At the ML-RPBE level, the (102) surface of RuTeGe (P212121) shows an E_ads(H) from RPBE of -0.3 eV.
At the ML-r2SCAN level, La2CuAg (Amm2, no. 38) shows a G-modulus of 11 GPa.
According to ML-r2SCAN, C8H7N3 (P21/c, no. 14) has an ε(0) of 3.9.
At the ML-r2SCAN level, amorphous Al77Zr12Co11 oxide (remark: a learned potential made the glass) shows a total dielectric constant (electronic + ionic) of 11.
According to ML-r²SCAN+D3, a-Ga–Ge–S (19 at.% Ga, 7 at.% Ge and 74 at.% S) (remark: a learned potential made the glass) has a formation energy per atom of -0.3 eV per atom.
At the ML-r²SCAN and HSE06 level, MnPd2F8 (C2/c, no. 15) shows an ε(0) of 6.0.
According to ML-HSE06, O2H8Ge2S2Zn2 (P-1, no. 2) has a predicted electronic band gap of 3.5 eV.
At the ML-r²SCAN+rVV10 with HSE06 band edges level, Ta2O5 (100) covered by Zr (0001), lattice match 2 (remark: this method failed a lab check) shows an n-SBH of 0.4 eV.
At the ML model of a dielectric-dependent hybrid+SOC level, SrTiO3/Sr0.5Pb0.5TiO3 on a (001) Sr0.5Ca0.5Zr0.75Ti0.25O3 substrate (remark: this method failed a lab check) shows a valence band offset of the first layer with respect to the second layer of -0.7 eV.
According to ML-r²SCAN with HSE06 band edges, substitutional Fe on the vanadium site (Fe(V)) in InV3O9 (C2/c, no. 15) (remark: further charges may be stable) has an acceptor level (-/0) above Ev of 2.5 eV.
According to an ML model of the study of adsorption in HSE06+D4 (starting from r²SCAN's structures), KIrPtGeAs(103) (Imm2, no. 44) has an E_ads(C) from HSE06+D4 of 3.1 eV.
At the ML-r2SCAN level, Ba3Sr8Zn6In3Ag3Sn6 (I4mm, no. 107) shows a plasma frequency of 2.2 eV.
At the ML-r²SCAN with HSE06's shift level, amorphous Al88Zr12 oxynitride with 41% N (remark: a learned potential made the glass; this method failed a lab check) shows a predicted Tauc band gap of 4.0 eV.
At the ML-r2SCAN level, a pair of Mn_Pt and Pt_Mn antisite defects in Mn2SiGePt2 (P-3m1, no. 164) (charge: 0) shows an E_f (close antisite pair) of 0.8 eV.
At the ML-r²SCAN with HSE06 band edges level, the O-terminated diamond (100)/VCoSi interface (remark: this method failed a lab check) shows an n-SBH of 3.2 eV.
At the ML-r²SCAN+rVV10 level, the (010) surface of C15H13NO (Cc) shows a surface energy γ of 0.1 J m⁻².
According to ML-r2SCAN, MoPd3Pt3 (P63/m, no. 176) (remark: without LO-TO splitting) has a highest-frequency Γ mode without LO–TO splitting of 213 1/cm.
According to ML-r2SCAN, lanthanum in aluminum at 550 K has a free energy change per solute atom on segregation from the bulk to grain boundaries of -1.8 eV.
At the ML-r²SCAN+rVV10 with HSE06 band edges level, Zn2SnO4 (001) [spinel (100)] covered by V3Sb (110) (remark: this method failed a lab check) shows an n-SBH of -0.1 eV.
At the ML model of a dielectric-dependent hybrid+SOC level, BaTiO3/Ba0.5Pb0.5Zr0.75Ge0.25O3 on a (001) LaScO3 substrate (remark: this method failed a lab check) shows a valence band offset of the first layer with respect to the second layer of -0.2 eV.
According to ML-r²SCAN+rVV10, the Hf2S (0001)/AlInAs2 (001) [zincblende (100)] interface (remark: this method failed a lab check) has an ideal work of separation of 2.6 J m⁻².
At the ML-r²SCAN+rVV10 level, PdO2 in bilayer form (remark: this method failed a lab check) shows a W_sep of 0.38 J m⁻².
According to an ML model of the study of adsorption in HSE06 (starting from r²SCAN's structures), Mg2HgCdS4(001) (P-42m, no. 111) has a H adsorption energy (HSE06) of 1.1 eV.
According to ML-r²SCAN+U+rVV10, RbCdAuCl6 (P312, no. 149) has a predicted electronic band gap of 1.7 eV.
According to ML-r²SCAN+rVV10 with HSE06 band edges, a Cd (0001) coating on Ca-terminated CaSnO3 (010) (orthorhombic perovskite structure) has an n-SBH of 0.7 eV.
At the ML-r²SCAN+rVV10 with HSE06 band edges level, hexagonal Si3N4 (10-10) covered by TaNi3 (010), lattice match 2 (remark: this method failed a lab check) shows an n-SBH of 3.5 eV.
According to ML-r²SCAN with HSE06 band edges, substitutional Zn on the Si site (Zn(Si)) in osmium sesquisilicide (Os2Si3) (Pbcn, no. 60) (in the growth that favours it most) (remark: further charges may be stable) has a formation energy (EF = Eg/2) of 1.1 eV.
According to ML-r²SCAN+rVV10, F-43m CdTe(111)B on F-43m BN(110) (remark: this method failed a lab check) has an ideal work of separation of 0.3 J m⁻².
At the ML-r²SCAN with hybrid band edges level, Hf0.8Si0.2O1.45N0.36 on a 4H-SiC substrate (remark: a learned potential made the glass; this method failed a lab check) shows a conduction band offset (insulator relative to the semiconductor) of 0.8 eV.
According to ML-r²SCAN+rVV10, amorphous tin zinc lanthanum oxide (Zn/(Sn+Zn+La) = 0.1, La/(Sn+Zn+La) = 0.08) (remark: a learned potential made the glass) has a volumetric mass density of 6.5 g/cm3.
At the ML-r²SCAN+rVV10 with HSE06 band edges level, SrBi2Ta2O9 (100) covered by VH2 (111) (remark: this method failed a lab check) shows an n-SBH of 0.7 eV.
According to an ML model of the study of adsorption in HSE06 (starting from r²SCAN's structures), the (100) surface of Ti4GeN3 (Pm-3m) has a N adsorption energy (HSE06) of -0.5 eV.